Predictions of a model fitted to DFT for known or invented materials (not first-principles results).

CuLi2AsSe2P2 (120) surface (Pmn21) | ML-r2SCAN+rVV10 | E_vac − E_VBM: 4.7 eV
ordered Hf0.75Zr2.25Ga (P42/n), point defect V_Ga (q = 0), Ga-rich | ML-r²SCAN | E_form: 3.3 eV